Surrogate-model predictions

compound; symmetry; system; theory; remark; result
β-Ga2O3; C2/m; La on Ga's site next to Li on Ga's site; ML-estimated HSE06; shallow levels aren't counted; E_CBM - E(−1/0) 2.37 eV
4H-SiC; -; B replacing C paired with Ga replacing C; estimated HSE06; shallow levels aren't counted; E_CBM - E(−1/0) 1.74 eV
monoclinic HfO2; -; Sn replacing Hf paired with a C interstitial; ML-estimated HSE06; shallow levels aren't counted; E_CBM - E(+1/+2) 2.73 eV
alpha-Al2O3; -; missing Al atom paired with an O self-interstitial; ML-HSE06; shallow levels aren't counted; E_CBM - E(−2/−1) 5.7 eV
Si2N2O; Cmc21, #36; missing N atom paired with a missing O atom; surrogate HSE06; shallow levels aren't counted; E_CBM - E(−2/−1) 0.81 eV
beta-Si3N4; -; missing N atom paired with a Na interstitial; ML-HSE06; shallow levels aren't counted; E_CBM - E(−1/0) 1.86 eV
monoclinic ZrO2; -; missing O atom paired with a vanadium interstitial; estimated HSE06; shallow levels aren't counted; E_CBM - E(0/+1) 1.08 eV
zircon (ZrSiO4); -; Na replacing Si paired with a H interstitial; surrogate HSE06; shallow levels aren't counted; E_CBM - E(0/+1) 5.3 eV